Machine-learning estimates, not calculations

Formula, Functional, Remark, Interfacial work of separation [J m⁻²]
P4/nmm ThOS(001) on I-4 ZnIn2Se4(001), ML-predicted r2SCAN+rVV10, -, 0.87
P21/c MoO2(10-1) on I4/mcm Ta2Ni(110), ML-predicted r2SCAN+rVV10, -, 4.05
film of Pnma ZrPtGe(100) on Im-3m Mo(110), ML-predicted r2SCAN+rVV10, -, 3.86
film of I4/mcm Fe2B(001) on I4/m Ba2CaWO6(110), ML-predicted r2SCAN+rVV10, this method failed a lab check: work of separation, 1.4
film of Fm-3m TbTe(100) on P6/mmm AlB2(0001), ML-predicted r2SCAN+rVV10, -, 1.72
Ce(111)–Zr-ended ZrB2(0001) interface, ML-predicted r2SCAN+rVV10, "this method has passed no lab check, and failed one on pairs that react", 2.96
film of C2/m NbTe2(20-1) on Cmm2 V2MoO8(010), ML-predicted r2SCAN+rVV10, this method failed a lab check: work of separation, 0.4
film of Immm K2PtS2(001) on Fm-3m SrF2(111), ML-predicted r2SCAN+rVV10, -, 0.25
film of Pnma TiB(001) on Fm-3m NdTe(100), ML-predicted r2SCAN+rVV10, -, 2.13
Fm-3m Ni(100) on R-3m As(0001), ML-predicted r2SCAN+rVV10, -, 2
film of Pm-3m Pd3Sn(100) on P4/mmm MnAl(001), ML-predicted r2SCAN+rVV10, -, 4.81
film of P4_2/mnm MoO2(101) on I4_1/amd TiO2(101), ML-predicted r2SCAN+rVV10, this method failed a lab check: work of separation, 1.69